- ordered CaMgTe0.5S1.5 (C2): ML-HSEsol static relative permittivity 7
- Hf2Ni12O18Zr (R-3c): ML-r2SCAN static relative permittivity 14
- GeKS4Sc (P2_1): ML-r2SCAN and r2SCAN+rVV10 static relative permittivity 10
- MgPb2O5 (Cmcm): ML-r2SCAN static relative permittivity 14